Estimates for ideal, clean interfaces

According to surrogate r2SCAN+rVV10, a film of In(101) on Na2O(110) (remark: this method failed a lab check: a work of adhesion's change between two substrates) has a work of separation of 1 J/m². At the surrogate r2SCAN+rVV10 level, Fm-3m Ag(100) on C2/m NbSb2(20-1) shows a work of separation of 1.6 J/m². According to surrogate r2SCAN+rVV10, P-43m Cu3TaTe4(100) on I4/mmm Ba2ZrO4(001) has a work of separation of 0.82 J/m². At the surrogate r2SCAN+rVV10 level, CaCl2(010) covered by Y6WO12(10-11) shows a work of separation of 1.05 J/m². At the surrogate r2SCAN+rVV10 level, CdP2(010) covered by Ta3Al2C(100) (remark: this method failed a lab check: work of separation) shows a work of separation of 2.14 J/m². At the surrogate r2SCAN+rVV10 level, Pbam Pb3O4(100) on F-43m BN(110) shows a work of separation of 1.55 J/m². At the surrogate r2SCAN+rVV10 level, Tl(10-11) covered by Co2MnSi(111) shows a work of separation of 2.27 J/m². According to surrogate r2SCAN+rVV10, TaO2(110) covered by MnIr(110) has a work of separation of 2.17 J/m². According to surrogate r2SCAN+rVV10, Cs2P3(001) covered by Si2N2O(110) has a work of separation of 0.74 J/m². At the surrogate r2SCAN+rVV10 level, Pnnm Pd2B(010) on Im-3m Nb(110) shows a work of separation of 3.92 J/m². According to surrogate r2SCAN+rVV10, TiS3(10-1) covered by KI(110) has a work of separation of 0.27 J/m². At the surrogate r2SCAN+rVV10 level, ZnPdF6(01-12) covered by NbB(010) (remark: this method failed a lab check: work of separation) shows a work of separation of 5.92 J/m². At the surrogate r2SCAN+rVV10 level, TiSe2(0001) covered by TaC(100) shows a work of separation of 1.11 J/m². According to surrogate r2SCAN+rVV10, Cmcm YGe(010) on I4mm Pb2ZrTiO6(110) [perovskite (100)] (remark: this method failed a lab check: work of separation) has a work of separation of 2.76 J/m². At the surrogate r2SCAN+rVV10 level, Nb3Si2(111) covered by Al(111) shows a work of separation of 3.36 J/m². According to surrogate r2SCAN+rVV10, SrN2O6(110) covered by Ru2Si(001) (remark: this method failed a lab check: work of separation) has a work of separation of 1.19 J/m².